Surrogate-model predictions

rutile GeO2, As atom occupying a Ge site next to P replacing an O atom | ML-HSE06 | binding energy associated with As_Ge(+1) + P_O(-1) → As_Ge–P_O(0) 1.12 eV
monoclinic ZrO2, Ba substituting for Zr next to the P_Zr substitutional defect | ML-predicted HSE06 | fixed-charge binding energy for Ba_Zr(-2) + P_Zr(+1) → Ba_Zr–P_Zr(-1) 1.45 eV
4H-SiC, complex of sulfur substituting for carbon and interstitial sodium | ML-HSE06 (remark: shallow levels aren't counted) | transition level above valence band (+3/+2) 1.91 eV
wurtzite GaN, Si_Ga-Cl_i pair | surrogate HSE06 | binding energy (positive if they attract) (Si_Ga(+1) + Cl_i(0) → Si_Ga–Cl_i(+1)) 0.21 eV
bulk 2H-WSe2, interstitial Be beside Ti at a W site | ML-estimated HSE06 | binding energy (positive if they attract) (Ti_W(-2) + Be_i(+2) → Ti_W–Be_i(0)) 1.95 eV
HfZrO4 (space group Pc), Ba_Zr-Ga_Hf complex, an ordered alloy | estimated HSE06 (remark: shallow levels aren't counted) | location of ε(+1/0) above the valence band edge 0.72 eV
germanium, indium at a germanium site beside an Al_Ge substitution | estimated HSE06 | energy gain upon Al_Ge(-1) + In_Ge(-1) → Al_Ge–In_Ge(-2) -0.64 eV
GaSb, Sn on Ga moving with a neighbouring V_Ga with charge +2, zinc-blende | ML-predicted HSE06 | activation energy for migration 1.93 eV
zinc-blende ZnTe, Sc_Zn-Be_i complex | ML-HSE06 | charge-neutral pair binding energy 0.39 eV
bixbyite Y2O3, P_int with charge +3 | ML-r2SCAN | rate-limiting migration barrier 1.85 eV
InGaZnO4 (space group P2/m), migration of interstitial B, ordered crystalline, charge +1 | surrogate HSE06 | activation energy for migration 1.3 eV
rhombohedral LaAlO3, W at a site normally held by Al directly beside an extra H atom between lattice sites | ML-predicted HSE06 (remark: shallow levels aren't counted) | thermodynamic +4/+3 level above the valence band 2.78 eV
2H-WS2 (space group P63/mmc), Be_W substitution next to a vacant W site | ML-estimated HSE06 (remark: shallow levels aren't counted) | -1/-2 transition level relative to the CBM (downward) 0.84 eV
sinoite (Si2N2O), nearest-neighbor pair of a Si_N substitution and lanthanum in place of one silicon atom | surrogate HSE06 | binding energy (positive if they attract) (Fermi level at the conduction band's bottom) -0.57 eV
wurtzite ZnO, nearest-neighbour configuration of the Zn_i defect and one Y atom in place of a host Zn atom | ML-HSE06 | binding energy (positive if they attract) (Y_Zn(+1) + Zn_i(+2) → Y_Zn–Zn_i(+3)) -0.9 eV
monoclinic HfO2, O_Hf-Cu_i pair | ML-estimated HSE06 | energy gain upon O_Hf(+1) + Cu_i(+2) → O_Hf–Cu_i(+3) 0.72 eV